Q: What does ML-r²SCAN give for the Co-Zn compound Co5Zn (space group Cmmm)?
A: The reflectance (550 nm) is 62 %.

Q: What does ML-r²SCAN give for the La-Ni-Ru compound La3NiRu (space group Pmmn)?
A: The permittivity at 633 nm (ε2) is 25.

Q: What does ML-r2SCAN+rVV10 shifted to the HSE06 gap give for Cs3BeHf6Cl15 (space group P2/c)?
A: The direct absorption at 589 nm is 2 per μm.

Q: What does ML-r²SCAN give for La3Mg2Ga3Ge2Ir2 (space group P21/m)?
A: The interband ε2 (5 eV) is 8.

Q: What does ML-r²SCAN give for the Ag-Rh-Ga compound Ag2Rh2Ga (space group Immm)?
A: The reflectance (dip in reflectance) is 51 %.

Q: What does ML-r²SCAN give for the Y-Ag compound YAg3 (space group Pnma)?
A: The interband ε2 (5 eV) is 5.8.

Q: What does ML-r²SCAN give for barium cadmium hafnium oxide (BaCd3Hf4O12) (space group Pm)?
A: The highest phonon frequency is 777 cm-1.

Task: estimate the ML-r2SCAN + SOC result for AgKSeBr6 (space group P312).
Answer: conduction spin splitting coefficient α 0.362 eV Å

Task: estimate the ML-r²SCAN result for titanium manganese cobalt silicide (Ti2MnCo6Si6) (space group P3m1).
Answer: colour CIELAB (L*) 76

Q: What does ML-r2SCAN+rVV10 give for FeTaSc5Hf5Ge7 (space group Pnma)?
A: The net moment is 0.00 μB per atom.

Task: estimate the ML-r2SCAN+rVV10 result for sodium mercury iodide (NaHgI3) (space group Cmc21).
Answer: hole density of states mass 2.9 m_e

Q: What does ML-r²SCAN give for Bi2NiMnHf9La2 (space group P4/mmm)?
A: The reflectance (450 nm) is 49 %.